# Values estimated by a neural network (not first-principles results)

ML-r²SCAN run on tetragonal F7K3Ti [P4/mbm, No. 127] finished: electronic part of the relative permittivity (εel) = 2.17
ML-r²SCAN+rVV10 run on trigonal Li2Sn2Sr2Te5 [P-3m1, No. 164] finished: heat of formation = -1.12 eV/atom
ML-r²SCAN+rVV10 run on amorphous Ti19.7Zr8.6Mg7.5O64.2 (remark: a learned potential made the glass) finished: tensile modulus = 127 GPa
ML-HSE run on tetragonal Cu3LaO6 [P4_2/nmc, No. 137] finished: predicted band gap Eg = 2.20 eV